compound & symmetry & system & theory & remark & result \\
\hline
trigonal scandium palladium germanide ScPd$_{2}$Ge$_{2}$ & P-3m1 & - & ML-DFT-r2SCAN & - & shear elastic modulus 29.1 GPa \\
SiO$_{2}$ (001) (α-cristobalite type)–Bi (0001) interface & - & - & ML-r²SCAN+rVV10 with HSE06 band edges & - & n-type Schottky barrier 3.04 eV \\
monoclinic InSeF & P2$_{1}$/c & - & ML-r²SCAN+rVV10, quasi-harmonic to first order & - & direction-averaged linear expansion coefficient α$_{L}$(300 K) computed with the r2SCAN functional 17.5 ×10⁻⁶ K⁻¹ \\
hexagonal TiRuSn intermetallic & P6$_{3}$mc & - & ML-DFT-r2SCAN & - & shear elastic modulus 54 GPa \\
Pbcm TlF(100) on Im-3m Mo(110) & - & - & ML-r²SCAN+rVV10 & this method failed a lab check & work of separation W$_{sep}$ 0.97 J m-2 \\
monoclinic Lu$_{5}$Ca$_{3}$V$_{5}$WRe$_{2}$B$_{32}$ & Pm & - & ML-DFT-r2SCAN & - & E$_{form}$ -0.68 eV atom⁻¹ \\
Sr15Sc3Sb3W4O39 & Pmc21 & (102) surface, from the bulk band edges & ML-DFT-r2SCAN & - & valence band maximum below the vacuum level 5.49 eV \\
rhombohedral Cs$_{2}$Ti(IO$_{3}$)$_{6}$ & R-3 & - & ML-r²SCAN+rVV10 & - & bulk modulus B 30.5 GPa \\